Rough figures, taken from calculations and perturbed at random

We ran approximate HSE06 on a defect pair of a vacant O site and S on the O site in monoclinic HfO2 [P21/c] (remark: a level of S_O–v_O may be missing) and found that its E_bind (S_O^{0} + Va_O^{0} ⇌ (S_O–Va_O)^{0}, energy cost of separating the pair) is 0.28 eV.